| Formula | Symmetry | Theory | Intensity reflection coefficient at 450 nm [%] |
|---|---|---|---|
| Pd21InB20 | Pm-3m, #221 | ML-DFT-r2SCAN | 43 |
| SrIrW3 | I4mm, #107 | ML-DFT-r2SCAN | 50 |